Property summary for H2CeAs2O8: ML-estimated bulk modulus, 63 gigapascals.